Machine-learning estimates, not calculations

| compound | method | remark | work of separation [J m⁻²] |
|---|---|---|---|
| Ce(111) on SiO2(001) (α-cristobalite structure) | estimated r²SCAN+rVV10 | this method failed a lab check: a work of adhesion's change between two substrates | 2.83 |
| I41/amd ScVO4(100) on F-43m AlSb(110) | estimated r²SCAN+rVV10 | - | 0.99 |
| P63/mcm Hf5Si3(10-10) on Fd-3m Ge(100) | estimated r²SCAN+rVV10 | this method failed a lab check: work of separation | 2.82 |
| Mo₂C(010) with a Ti₃Ge(110) overlayer | estimated r²SCAN+rVV10 | - | 5.29 |
| Pt(100) with a SrPd₅(0001) overlayer | estimated r²SCAN+rVV10 | - | 3.92 |
| Ni₃S₂(101̄1) with a NbRh₃(100) overlayer | estimated r²SCAN+rVV10 | - | 3.41 |
| tetragonal GeO₂(110) with a SrMg₂N₂(0001) overlayer | estimated r²SCAN+rVV10 | - | 1.57 |
| Pm-3m YPd3(111) on P42/mnm MoO2(101) | estimated r²SCAN+rVV10 | - | 2.51 |
| Im-3m Fe(110) on Pbcm PbO(100) | estimated r²SCAN+rVV10 | this method failed a lab check: work of separation | 1.01 |
| InF₃(011̄2) with a Ti₃AlN(110) overlayer | estimated r²SCAN+rVV10 | this method failed a lab check: work of separation | 3.27 |
| TiAl(101) on BaO(001) (rock salt structure) | estimated r²SCAN+rVV10 | this method failed a lab check: a work of adhesion's change between two substrates | 1.12 |
| Te₂SO₇(010) with a tetragonal BaTiO₃(100) overlayer | estimated r²SCAN+rVV10 | - | 0.26 |
| Ti(0001) with a LaMg₂(111) overlayer | estimated r²SCAN+rVV10 | - | 2.58 |
| BaGeF₆(112̄0) with a Ta(110) overlayer | estimated r²SCAN+rVV10 | this method failed a lab check: work of separation | 0.77 |
| Pa-3 PdAs2(100) on Pm-3m CoAl(110) | estimated r²SCAN+rVV10 | - | 2.37 |
| Ga₂AsP(112) [zincblende (110)] with a RuSi(100) overlayer | estimated r²SCAN+rVV10 | - | 1.83 |
| R-3m KYS2(10-14) on R-3m CuAlO2(01-12) | estimated r²SCAN+rVV10 | - | 0.64 |
| ZnAs₂(010) with a TaB₂(0001) overlayer | estimated r²SCAN+rVV10 | this method failed a lab check: work of separation | 2.76 |
| Li₂CeP₂(0001) with a monoclinic MoO₂(101̄) overlayer | estimated r²SCAN+rVV10 | this method failed a lab check: work of separation | 0.89 |
| Mg(101̄1) with a RuO₂(110) overlayer | estimated r²SCAN+rVV10 | - | 3.47 |
| Pd(111) with a TiGa₃(101) overlayer | estimated r²SCAN+rVV10 | - | 4.11 |
| tetragonal PbTiO₃(100) with a Ba₂ZrO₄(001) overlayer | estimated r²SCAN+rVV10 | - | 1.23 |
| Pt₂Ge₃(100) with a TiTe₂(0001) overlayer | estimated r²SCAN+rVV10 | - | 1.08 |
| Ho₂O₂Se(0001) with a K₃P(0001) overlayer | estimated r²SCAN+rVV10 | - | 0.33 |
| Cmcm YGe3(010) on Fm-3m PtIn2(111) | estimated r²SCAN+rVV10 | - | 2.12 |
| In(110) with a Re(101̄0) overlayer | estimated r²SCAN+rVV10 | - | 2.8 |
| hexagonal CdS(0001)A with a Re(0001) overlayer | estimated r²SCAN+rVV10 | this method failed a lab check: work of separation | 1.99 |
| Ni₃Sn₄(100) with a VH₂(111) overlayer | estimated r²SCAN+rVV10 | - | 2.33 |
| R-3m RbDyS2(0001) on I41/a HfGeO4(001) | estimated r²SCAN+rVV10 | - | 0.28 |
| P63/mmc Re(10-11) on I4/mcm W5Si3(101) | estimated r²SCAN+rVV10 | - | 5.03 |
| K₂PdCl₄(111) with a MoSi₂(001) overlayer | estimated r²SCAN+rVV10 | this method failed a lab check: work of separation | 1.03 |
| Pm-3m TmAu(111) on P41212 SiO2(101) | estimated r²SCAN+rVV10 | this method failed a lab check: work of separation | 3.08 |